Approximate values from a learned model for known or invented materials (not simulated directly).

ML-r2SCAN run on Sc3Pd2Al7 (space group R-3m) finished: bulk modulus = 110 GPa
ML-r2SCAN+rVV10 run on K2Hg2IrO6 (space group C2/m) finished: bulk modulus = 43.3 GPa
ML-r2SCAN run on MgPtTe4 (space group P31m) finished: bulk modulus = 32.0 GPa
ML-r2SCAN run on Ni3As (space group Cmcm) finished: bulk modulus = 192 GPa
ML-r2SCAN run on CoSn3Ge3 (space group P21) finished: bulk modulus = 68 GPa
ML-r2SCAN run on MnCoPtZn (space group F-43m) finished: bulk modulus = 167 GPa
ML-r2SCAN run on La4Ag4SnP7Rh4 (space group Cmmm) finished: bulk modulus = 113 GPa
ML-r2SCAN+rVV10 run on Sr8Bi3AsTe2 (space group C2) finished: bulk modulus = 32.6 GPa